Estimates from a network trained on simulations for real and hypothetical materials:

Q: What does ML-r²SCAN give for the Co5Ge2Mn(1 0 1) surface (#139)?
A: The surface energy σ is 1.92 J m-2.

Task: estimate the ML-r2SCAN+U result for Cu3O21S4Te2 (#44).
Answer: shear modulus 26.2 GPa

Task: estimate the ML-r²SCAN result for SiO2 with a largely disordered MgTa metal gate (remark: a learned potential made the glass; this method failed a lab check).
Answer: effective work function (EWF) 3.34 eV

Task: estimate the ML model of a dielectric-dependent hybrid+SOC result for Ba0.5Pb0.5Hf0.25Sn0.75O3/K0.5Ag0.5TaO3 on NaTaO3(001) (remark: this method failed a lab check).
Answer: valence-band edge of Ba0.5Pb0.5Hf0.25Sn0.75O3 above that of K0.5Ag0.5TaO3 0.12 eV

Q: What does ML-r2SCAN+rVV10 give for amorphous Sb38As37Se25 (remark: a learned potential made the glass)?
A: The tensile modulus is 27.1 GPa.

Task: estimate the ML-r²SCAN result for amorphous CoTaSr alloy (atomic ratio Co:Ta:Sr = 84:11:5) (remark: a learned potential made the glass).
Answer: mass per unit volume 9.53 g cm⁻³

Q: What does ML-PBEsol+SOC give for AuCdSe3TeW (#111)?
A: The electron-phonon resistivity at 300 K is 118 μΩ cm.

Q: What does ML-r²SCAN give for the Co3Ge2(1 1 1) surface (#63)?
A: The fluorine adsorption energy calculated with the r²SCAN functional is -0.72 eV.

Task: estimate the ML-r2SCAN+rVV10 result for Bi20Cd2La10Zn3 (#115).
Answer: estimated band gap E_g 0.00 eV

Task: estimate the ML-HSE06+SOC result for ZnS0.4375Te0.5625/Zn0.0625Mg0.9375S on Ge(110) (remark: this method failed a lab check).
Answer: valence-band edge of ZnS0.4375Te0.5625 above that of Zn0.0625Mg0.9375S 2.15 eV

Q: What does ML-r²SCAN give for Sc2ZrPd4Ge4 (Immm)?
A: The estimated band gap E_g is 0.00 eV.

Task: estimate the ML-r2SCAN+rVV10 result for monolayer WSe2 on Fe(100).
Answer: energy per unit area to separate the interface into unrelaxed slabs 0.95 J m-2